Estimates from a network trained on simulations for possibly hypothetical materials

ML-r2SCAN gives La5AlPdPt6Au5 (Fmm2) an interband ε_2 at 3 eV of 13.2.